At the ML-HSE level, Sb on the Te site in Cu$_3$NaTe$_2$ (space group C2/m, No. 12) (remark: further charges may be stable) shows an E(0/1−) - E$_{VBM}$ of 0.03 eV.

According to ML-r²SCAN, C2ON2 (space group Pbcn) has an ε$_{elec}$ from r2SCAN of 3.29.